Surrogate-model predictions

1. monoclinic ZrO2, Sr on Zr's site next to Zn on Zr's site: surrogate HSE06 (remark: shallow levels aren't counted) energy of the 0/-1 transition below the conduction band bottom 4.1 eV
2. ZB GaAs, complex of Zn occupying one Ga site and Ca occupying one Ga site at nearest-neighbour separation: estimated HSE06 (remark: shallow levels aren't counted) transition level above valence band (-1/-2) 0.29 eV
3. wurtzite GaN, In replacing a Ga atom paired with a vacancy on the Ga site: ML-estimated HSE06 binding energy for In_Ga(0) + v_Ga(-2) → In_Ga–v_Ga(-2) 0.12 eV
4. diamond cubic Si, phosphorus on the silicon site next to palladium replacing a silicon atom: ML-HSE06 (remark: shallow levels aren't counted) ε(0/-1) − E_V 1.01 eV
5. m-HfO2, Co_i-N_i pair: surrogate HSE06 (remark: shallow levels aren't counted) +6/+5 charge-state transition energy above the VBM 0.47 eV
6. beta-SiC, nearest-neighbor pair of a Cu_i interstitial and Bi on the C site: estimated HSE06 (remark: shallow levels aren't counted) transition level above valence band (+1/0) 1.84 eV
7. cassiterite (SnO2), Li_Sn-N_O pair: ML-predicted HSE06 binding energy for Li_Sn(0) + N_O(0) → Li_Sn–N_O(0) 3.01 eV
8. hexagonal La2O3 (P-3m1), nearest-neighbour pair of a single K interstitial and one Al atom in place of a host La atom: estimated HSE06 (remark: shallow levels aren't counted) 0/-1 level relative to the VBM 5.12 eV
9. bixbyite In2O3, Be_In-N_i complex: ML-estimated HSE06 association energy for Be_In(-1) + N_i(+2) → Be_In–N_i(+1) 2.26 eV
10. wurtzite AlN, single Te atom replacing N next to As on the N sublattice: ML-HSE06 binding energy for all-neutral constituents 0.31 eV
11. ZB InP, N on the P site paired with a Li_i interstitial: ML-predicted HSE06 fixed-charge binding energy (q = +1) 0 eV
12. bulk 2H-WS2, one Zn atom in place of a host W atom adjacent to N occupying one S site: ML-estimated HSE06 (remark: shallow levels aren't counted) (-1/-2) level measured from the valence band maximum 0.75 eV
13. sinoite (Si2N2O), nearest-neighbor pair of O substituting for N and a F atom occupying an O site: surrogate HSE06 binding energy at E_F = mid-gap 0.56 eV
14. Hf0.5Zr0.5O2 in hafnia's polar orthorhombic form, with Hf and Zr in alternate (001) planes, B occupying one Hf site directly beside the La_Zr substitutional defect: estimated HSE06 binding energy associated with B_Hf(-3) + La_Zr(-1) → B_Hf–La_Zr(-4) 0.11 eV
15. alpha-quartz SiO2 (P3221), Ga in place of one Si atom paired with Lu replacing a Si atom: ML-predicted HSE06 (remark: shallow levels aren't counted) ε(-1/-2) measured down from the conduction band edge 4.16 eV
16. α-Al2O3, C_Al substitution next to a F atom at an interstitial site: surrogate HSE06 complex binding energy for total charge +2 1.35 eV